Learned estimates of DFT results for materials that may not exist (not calculations).

When AgIn(PO4)Cl (C2/c) is calculated with ML-r²SCAN, the predicted VBM–CBM gap is 2.38 eV.
We ran ML-r2SCAN+rVV10 on Au2RuSe5 (Imma) and found that its predicted VBM–CBM gap is 0.00 eV.